Estimates, from a fitted model

For each compound: ML-estimated band gap energy [eV]; ML-estimated volume per atom [Å³]; ML-estimated bulk modulus B [GPa]; ML-estimated formation enthalpy [eV/at.]
Ag3Sb0.8As0.2Se3, 1.7, 23.9, 26.9, -0.17
Tl2Si3Hg3Pb3Se13, 1.7, 27.2, 30.1, -0.44
YTlZnSe3, 1.9, 26.6, 34.6, -1.27
molybdenum tungsten selenide Mo0.49W0.51Se2, 1.6, 20.2, 47.8, -0.72
Sr3B3Pb2ClO9, 3.9, 15.15, 64, -2.59
Ge0.3Sr0.7Se, 2.1, 28.4, 41.3, -1.64
gadolinium tantalum platinum oxide Gd3Ta5Pt6O23, 1.9, 12.58, 177, -2.35
Ni2NaSb3O7, 2.6, 14.49, 57, -1.47